Surrogate-model predictions

Formula & Space group & Case & Method & Remark & Result \\
\hline
monoclinic HfO2 & P21/c & complex of Ta on the Hf sublattice and one C atom in an interstitial position at nearest-neighbour separation & estimated HSE06 & - & binding energy (positive if they attract) (Ta_Hf(+1) + C_i(-2) → Ta_Hf–C_i(-1)) 1.18 eV \\
beta-Si3N4 & - & phosphorus substituting for nitrogen beside indium replacing a silicon atom & ML-estimated HSE06 & shallow levels aren't counted & +3/+1 charge-state transition energy above the VBM 0.81 eV \\
rutile (TiO2) & - & nearest-neighbor pair of Ga at a Ti site and substitutional Be on the Ti sublattice & ML-HSE06 & - & fixed-charge binding energy (q = +1) 0.65 eV \\
zinc-blende GaSb & - & Co(i) in the +2 charge state & estimated r2SCAN & - & rate-limiting migration barrier 0.43 eV \\
wurtzite GaN & - & Ba on Ga's site next to Si on Ga's site & ML-HSE06 & - & pair binding energy (Ba_Ga(-1) + Si_Ga(+1) → Ba_Ga–Si_Ga(0)) 0.78 eV \\
C & Fd-3m & interstitial Cu atom directly beside Ni on the C sublattice & surrogate HSE06 & - & binding energy (positive if they attract) (Fermi level at mid-gap) 2.71 eV \\
zinc-blende ZnTe & - & germanium at a zinc site next to tantalum replacing a zinc atom & estimated HSE06 & shallow levels aren't counted & thermodynamic charge transition level (+1/0) from the valence band 1.71 eV \\
SrTiO3 & - & Nb(i) in the +5 charge state, tetragonal & surrogate r2SCAN & - & migration barrier 3.13 eV \\
wurtzite ZnO & P63mc & Zn vacancy beside substitutional Ga on the O sublattice & ML-estimated HSE06 & - & defect-pair binding energy for Ga_O(+3) + v_Zn(0) → Ga_O–v_Zn(+3) 5.5 eV \\
Y2O3 & Ia-3 & W(Y) diffusing via V(Y) carrying total charge 0, bixbyite & ML-predicted r2SCAN & - & rate-limiting migration barrier 3.31 eV \\
bulk hexagonal BN & - & nearest-neighbour pair of the Ge_B substitutional defect and an extra H atom between lattice sites & estimated HSE06 & - & binding energy (positive if they attract) (Ge_B(+1) + H_i(+1) → Ge_B–H_i(+2)) -0.7 eV \\
zincblende Si0.5Ge0.5 & F-43m, #216 & Ca at the Ge position adjacent to vanadium in an interstitial position, atomically ordered alloy & estimated HSE06 & - & binding energy (positive if they attract) (Ca_Ge(-2) + vanadium_i(+1) → Ca_Ge–vanadium_i(-1)) 1.19 eV \\
theta-Al2O3 & - & Ag on Al's site next to N on O's site & estimated HSE06 & shallow levels aren't counted & 0/-1 level, VBM-referenced 2.06 eV \\
germanium & - & 1NN complex of Au at a site normally held by Ge with substitutional In on the Ge site & surrogate HSE06 & - & complex binding energy, Au_Ge(-1) + In_Ge(-1) → Au_Ge–In_Ge(-2) 0.36 eV \\
zinc-blende CdTe & - & As on Te's site next to O on Te's site & surrogate HSE06 & - & fixed-charge binding energy for As_Te(-1) + O_Te(0) → As_Te–O_Te(-1) 0.1 eV \\
bixbyite In2O3 & - & C_i interstitial beside zirconium on the indium site & surrogate HSE06 & shallow levels aren't counted & +5/+3 level relative to the VBM 1.3 eV \\
Hf0.5Zr0.5O2 in hafnia's polar orthorhombic form, with Hf and Zr in alternate (001) planes & - & +3 state of mobile interstitial Cr & ML-HSE06 & - & migration enthalpy 2.67 eV \\
rhombohedral LaAlO3 & - & interstitial Si atoms, q = +2 & ML-r2SCAN & - & migration enthalpy 1.78 eV \\
monoclinic ZrO2 & - & nearest-neighbour configuration of the Te-on-O substitution and a vacancy left by a missing O atom & ML-estimated HSE06 & - & binding energy associated with Te_O(0) + v_O(-1) → Te_O–v_O(-1) 0.93 eV \\
InGaZnO4 & P2/m & Ga on O's site next to Sc on Ga's site, an ordered alloy & ML-estimated HSE06 & - & stabilization energy of the pair in Ga_O(+1) + Sc_Ga(0) → Ga_O–Sc_Ga(+1) 0.23 eV \\
zinc-blende ZnSe & - & 1NN complex of substitutional Re on the Zn site with a single Cl interstitial & surrogate HSE06 & - & binding energy, neutral complex from neutral partners 1.75 eV \\
α-quartz SiO2 & - & C_O-Be_i pair & estimated HSE06 & shallow levels aren't counted & 0/-1 level relative to the VBM 6.92 eV \\
4H-SiC & P63mc & Sc replacing a Si atom paired with a N interstitial & ML-estimated HSE06 & shallow levels aren't counted & transition level for +1/0 relative to the VBM 0.62 eV \\
wurtzite AlN & - & complex of a vacancy on the nitrogen site and a carbon interstitial & surrogate HSE06 & shallow levels aren't counted & E(-1/-2) − E_VBM 5.24 eV \\